ML-DFT (r2SCAN) predicts that Sc3Ti2Ga3 (Cmcm, orthorhombic) has a shear modulus of 53 GPa. ML-DFT (r2SCAN) predicts that amorphous SiO2/HfO2 with an oxide layer of Sc (remark: a learned potential made the glass; this method failed a lab check; the HfO2 is largely crystalline) has a Vt shift of -0.118 V. ML-hybrid DFT (HSE06) gives Ni8P2S (C2/m, monoclinic) an estimated electronic band gap of 0.00 eV. ML-DFT (r2SCAN) gives Ca2ZrSiN4 (P2/m, monoclinic) a shear modulus of 126 GPa. ML-hybrid DFT (HSE06) gives the (110) surface of HfTi3O8 (Cm) (from the bulk band edges) an IP of 7.96 eV. ML-DFT (r2SCAN) gives ORh4Au5 (I-4m2, tetragonal) a bulk modulus K of 181 GPa. ML-DFT (r2SCAN) predicts that MgNb12InSi4C6 (P-6) has an estimated electronic band gap of 0.00 eV. ML-hybrid DFT (HSE06) gives amorphous Si0.74Sc0.16Ta0.1OxNy (N/(N+O) = 0.2) (remark: a learned potential made the glass) an estimated band gap (tail states included) of 4.22 eV.